Estimated by a model fitted to DFT

Task: estimate the ML-predicted HSE06 result for the complex formed by substitutional Ca on the Zr site and substitutional Ti on the Hf site (Ca_Zr–Ti_Hf) in HfZrO4 (No. 7) (an ordered alloy).
Answer: complex binding energy (energy released on pairing) for Fermi level at the host's own trapped hole's level 0.43 eV

Task: estimate the surrogate HSE06 result for the complex formed by substitutional Ag on the Si site and substitutional Al on the Si site (Ag_Si–Al_Si) in 4H-SiC.
Answer: complex binding energy (energy released on pairing) for Ag_Si¹⁻ + Al_Si¹⁻ → (Ag_Si–Al_Si)²⁻ -0.26 eV

Q: What does surrogate HSE06 give for the complex formed by substitutional As on the Al site and substitutional Zr on the Al site (As_Al–Zr_Al) in corundum (Al2O3)?
A: The complex binding energy (energy released on pairing) for Fermi level in the middle of the gap is 0.6 eV.

Q: What does ML-estimated HSE06 give for the complex formed by substitutional Si on the W site and substitutional Ti on the W site (Si_W–Ti_W) in 2H-WSe2?
A: The complex binding energy (energy released on pairing) for Si_W¹⁻ + Ti_W²⁻ → (Si_W–Ti_W)³⁻ is -0.71 eV.

Q: What does ML-estimated HSE06 give for the complex formed by substitutional Mg on the Ga site and substitutional W on the Ga site (Mg_Ga–W_Ga) in monoclinic Ga2O3?
A: The complex binding energy (energy released on pairing) for Fermi level in the middle of the gap is 0.97 eV.

Task: estimate the surrogate HSE06 result for the complex formed by substitutional O on the N site and an interstitial K atom (O_N–K_i) in GaN.
Answer: complex binding energy (energy released on pairing) for O_N¹⁺ + K_i¹⁺ + 2 e⁻ → (O_N–K_i)⁰ -0.16 eV

Q: What does ML-HSE06 give for the complex formed by an interstitial C atom and an interstitial Na atom (C_i–Na_i) in Si?
A: The complex binding energy (energy released on pairing) for C_i¹⁻ + Na_i¹⁺ + e⁻ → (C_i–Na_i)¹⁻ is 1.12 eV.

Q: What does ML-predicted HSE06 give for the complex formed by substitutional Na on the Ga site and substitutional Ta on the Ga site (Na_Ga–Ta_Ga) in GaSb?
A: The complex binding energy (energy released on pairing) for Na_Ga²⁻ + Ta_Ga⁰ → (Na_Ga–Ta_Ga)²⁻ is 0.03 eV.

Q: What does ML-HSE06 give for the complex formed by substitutional C on the O site and substitutional Y on the Zn site (C_O–Y_Zn) in ZnO?
A: The complex binding energy (energy released on pairing) for C_O⁴⁺ + Y_Zn¹⁺ → (C_O–Y_Zn)⁵⁺ is -1.38 eV.

Task: estimate the ML-estimated HSE06 result for the complex formed by substitutional C on the S site and substitutional La on the Mo site (C_S–La_Mo) in molybdenite (MoS2) (No. 194).
Answer: complex binding energy (energy released on pairing) for C_S⁰ + La_Mo¹⁺ → (C_S–La_Mo)¹⁺ 1.33 eV

Task: estimate the surrogate HSE06 result for interstitial Fe next to interstitial K in alpha-quartz SiO2 (P3221).
Answer: complex binding energy (energy released on pairing) for Fe_i⁰ + K_i¹⁺ → (Fe_i–K_i)¹⁺ 0.29 eV

Q: What does ML-predicted HSE06 give for the complex formed by substitutional F on the As site and substitutional Y on the Ga site (F_As–Y_Ga) in GaAs?
A: The complex binding energy (energy released on pairing) for Fermi level in the middle of the gap is 1.01 eV.